ML-DFT-r2SCAN gives V6CoCu3Ru2 intermetallic (space group R3m) a R(550 nm) of 61.8 %.